Formula  Space group  Functional  Resistivity times mean free path [×10⁻¹⁶ Ω m²]
NbSc<sub>3</sub>As<sub>4</sub>  Cmmm, orthorhombic  ML-r2SCAN meta-GGA  21
In<sub>2</sub>CrV<sub>5</sub>  I4/mmm, tetragonal  ML-r2SCAN meta-GGA  27
Mg<sub>6</sub>CdSi<sub>4</sub>  P-6m2, hexagonal  ML-r2SCAN meta-GGA  29
PtIrAuCo  I-4m2, tetragonal  ML-r2SCAN meta-GGA  12
Au<sub>2</sub>Zn<sub>3</sub>Y<sub>4</sub>  P2/m, monoclinic  ML-r2SCAN meta-GGA  19
InNi<sub>2</sub>P  Pmmn, orthorhombic  ML-r2SCAN meta-GGA  12
Pd<sub>6</sub>Al<sub>3</sub>La<sub>24</sub>Li<sub>2</sub>Sr  R3m, rhombohedral  ML-r2SCAN meta-GGA  38
MgPt<sub>3</sub>Ca<sub>2</sub>  R-3m, rhombohedral  ML-r2SCAN meta-GGA  17